ML-r2SCAN+rVV10 predicts that Be(0001) on TaN(110) (rock salt structure) (remark: this method failed a lab check) has a work of interfacial separation per unit area of 3.49 J/m2.
ML-HSE06 gives Cl$_{\mathrm{S}}$ in Pt$_2$RbS$_3$ (R$\bar{3}$m, No. 166) (remark: further charges may be stable) an acceptor level (0/−) above E$_v$ of 1.89 eV.
ML-r2SCAN predicts that a film of MoPt$_2$Si$_3$ on AlN(0001) has an interface energy of 1.74 J/m2.
an ML model of the study of a defect (r2SCAN+rVV10, against HSE06's band edges) predicts that Br$_{\mathrm{S}}$ in Bi$_2$Se$_2$S (Pnma, No. 62) (remark: further charges may be stable) has a defect formation energy at mid-gap under the most favorable growth conditions of -0.25 eV.
ML-r2SCAN+rVV10 gives cubic Nb$_3$Sn(110)/cubic TaN(100) (remark: this method failed a lab check) an interface separation energy of 3.73 J/m2.
ML-r2SCAN predicts that a dilute Ru solute in Ni (Im-3m) has an E$_{sol}$ relative to the pure solute element of 0.55 eV.
ML-r2SCAN gives a film of TiSb on ZnO(000$\bar{1}$) an interface energy of -2.40 J/m2.
ML-r2SCAN+rVV10 gives a (120) slab of Ga$_2$HgTe$_4$ (I$\bar{4}$, No. 82) a surface formation energy of 0.47 J/m2.
ML-r2SCAN gives Pt3In (P63/mmc) a ΔH$_f$ of -0.38 eV/atom.
ML-r2SCAN gives V$_{\mathrm{N}}^{0}$ in BaN$_6$ (Fddd, No. 70) (μ_N at the N-rich limit) an energy of formation of 0.67 eV.
ML-r2SCAN predicts that a (20$\bar{1}$) slab of Pt$_4$Y$_3$Ge$_6$ (P2$_1$/m, No. 11) has a work function of 4.15 eV.
ML-HSE06 + SOC predicts that GaAs/Ga$_{0.4375}$Al$_{0.5625}$As, strained to In$_{0.3125}$Ga$_{0.6875}$As (001) (remark: this method failed a lab check) has a valence band lineup (GaAs measured from Al$_{0.5625}$Ga$_{0.4375}$As) of 0.33 eV.
ML-r2SCAN predicts that Al$_5$AgPd$_4$ (P4/mmm, No. 123) has an intrinsic resistivity at 300 K of 9.3 uOhm cm.
ML-r2SCAN gives Cu$_2$InZr (P4/mmm, No. 123) a predicted E$_{gap}$ of 0.00 eV.
ML-r2SCAN predicts that PuCeH$_4$ (P4/mmm, No. 123) has a bulk modulus B$_0$ of 72 GPa.
an ML model of a dielectric-dependent hybrid + SOC gives β-Al$_{0.25}$In$_{0.25}$Ga$_{1.5}$O$_3$/β-AlGa$_{0.75}$In$_{0.25}$O$_3$, strained to β-Al$_{0.5}$In$_{0.5}$GaO$_3$ (001) (remark: this method failed a lab check) a conduction band lineup (β-AlIn$_{0.25}$Ga$_{0.75}$O$_3$ measured from β-Al$_{0.25}$In$_{0.25}$Ga$_{1.5}$O$_3$) of 0.48 eV.
ML-DD-RSH-CAM predicts that Sm$_{\mathrm{Hg}}$ in Be$_2$HgO$_3$ (R$\bar{3}$m, No. 166) (remark: further charges may be stable; 4f levels left out) has a donor level (+/0) above E$_v$ of 3.35 eV.
ML-HSE06 gives Ca$_{10}$P$_2$S$_7$ (C2/m, No. 12) a predicted E$_{gap}$ of 1.68 eV.
ML-r2SCAN gives a (201) slab of PaBiK$_2$O$_6$ (P23, No. 195) an ionization energy of 4.72 eV.
ML-HSE06 + SOC gives GaP$_{0.3125}$As$_{0.6875}$/InP, strained to InP (001) (remark: this method failed a lab check) a valence band lineup (GaAs$_{0.6875}$P$_{0.3125}$ measured from InP) of 0.55 eV.
ML-r2SCAN gives CsNa2TaP8 (P4/nnc) an ε$_∞$ of 5.52.
ML-r2SCAN gives Ca4Ni2Bi3As4 (Cm) a ΔH$_f$ of -0.76 eV/atom.
ML-r2SCAN gives a (110) slab of Mn$_2$TiO$_6$ (Pbcn, No. 60) an ionization energy of 7.44 eV.
ML-r2SCAN+U gives a (0001) slab of MoWO$_6$ (R3, No. 146) a surface formation energy of 0.41 J/m2.
ML-r2SCAN predicts that ThAsP9Ru2 (P21/c) has a ΔH$_f$ of -0.65 eV/atom.
ML-r2SCAN gives a (001) slab of Pd$_2$BaSi (Cmcm, No. 63) a S adsorption energy (r2SCAN) of -2.46 eV.
ML-r2SCAN predicts that BiScF6 (R-3) (remark: without LO-TO splitting) has a top zone-centre optical mode of 576 1/cm.
ML-r2SCAN gives In$_9$Ag$_{17}$ (Cm, No. 8) a Drude plasma energy ħΩ_p of 5.47 eV.
ML-r2SCAN predicts that Ba$_4$Ca$_2$H$_8$C$_{11}$O$_9$ (Fddd, No. 70) has an ε$_∞$ of 3.24.
ML-r2SCAN predicts that ScAl3 on In2AsP(110) has an interface energy of 0.44 J/m2.
ML-HSE06 gives Ti$_3$PdO$_8$ (Pmmm, No. 47) a predicted E$_{gap}$ of 1.85 eV.
ML-r2SCAN gives V$_{\mathrm{Se}}^{0}$ in GaTlAlGeTeSe$_4$ (P6$_3$mc, No. 186) (μ_Se at the Se-rich limit) an energy of formation of 2.16 eV.